Estimates, from a fitted model

Columns: ML-estimated lattice parameter a [ångströms]; ML-estimated atomic volume [Å³]; ML-estimated bulk modulus [GPa]; ML-estimated CTE [ppm/°C]
Rh₁₀Al₁₇ (P4̄c2, tetragonal) is 5.969, 14.27, 160, 10.8
Mn₂.₆₄Pt₀.₃₆In (P4̄3m, cubic) is 6.021, 15.83, 90, 17.7
I4/mmm Li2SrH4 is 4.387, 11.17, 34, 23.7
CuLuGe (P6₃mc, hexagonal) is 4.201, 17.74, 100, 13.1
R-3 Ba2GeO4 is 6.86, 17.08, 75, 13.9
Cu₀.₄₄₅Ba₁.₃₃₅F (Fm3̄m, cubic) is 5.686, 28.7, 32, 23.7
F-43m ZrCo0.34SbIr0.66 is 6.39, 19.89, 150, 7.6
Sr₇ClF₆ (P6̄, hexagonal) is 6.87, 23.4, 42, 28.2
R-3m Li7In13 is 6.097, 22.2, 39, 26.0
ScLiRb₂P₂O₈ (P3̄m1, trigonal) is 5.992, 13.83, 60, 14.9
R-3c Cs2Mo2Se5 is 11.15, 31.2, 19, 23.5
Ru₂HoP₂ (I4/mmm, tetragonal) is 3.938, 15.31, 150, 10.8
CoEr₆Te₂ (P6̄2m, hexagonal) is 8.44, 25.6, 62, 13.4
Mn₂K₃Cl₇ (I4/mmm, tetragonal) is 5.115, 26.5, 24, 27.7
Fe₃Ce₁₁C₁₈ (R3̄, rhombohedral) is 9.06, 15.18, 110, 9.6
Al₀.₈W₀.₂ (Fm3̄m, cubic) is 6.004, 15.84, 130, 10.8
TaBRu₂ (Fm3̄m, cubic) is 6.264, 12.45, 310, 6.4
Pm-3m Fe3Co0.99Ni0.01 is 3.391, 11.77, 170, 10.0
Nd₀.₂₅Tm₀.₇₅Fe₄P₁₂ (Im3̄, cubic) is 7.99, 13.87, 150, 8.8
CoAsH₃CO₄ (R3̄, rhombohedral) is 9.00, 11.32, 33, 17.7
Ga₂TiHo₂Sr₅O₁₃ (P6₃/mmc, hexagonal) is 7.48, 14.08, 120, 9.5
Pt₃Fe₄Be₃TeO₁₂ (P4̄3n, cubic) is 8.28, 11.60, 140, 6.6